{"compound": "ZnO–Al0.4375Ga0.5625N heterointerface on Al0.125Ga0.875N(0001)", "method": "ML-HSE06+SOC", "remark": "this method failed a lab check", "VBO (ZnO relative to Al0.4375Ga0.5625N) [eV]": 0.41}
{"compound": "Ge56S6Se4Te34 glass", "method": "ML-r²SCAN with HSE06's shift", "remark": "a learned potential made the glass; this method failed a lab check", "predicted Tauc bandgap Eg [eV]": 0.36}
{"compound": "monolayer GeSe/Ti2CCl2 interface", "method": "ML-r²SCAN+rVV10 with HSE06 band edges", "remark": "this method failed a lab check", "Ec − EF at the interface [eV]": 1.42}
{"compound": "Au3Lu/a-ZrO2 interface", "method": "ML-DFT-r2SCAN", "remark": "a learned potential made the glass", "rigid work of separation [J m-2]": 2.07}